Machine-learning estimates, not calculations

* monoclinic HfO2 [P21/c], Sc on Hf's site next to interstitial N: estimated HSE binding energy of the complex for Sc_Hf⁻ + N_i⁺ ⇌ (Sc_Hf-N_i)⁰ (> 0 is attractive) 0.62 eV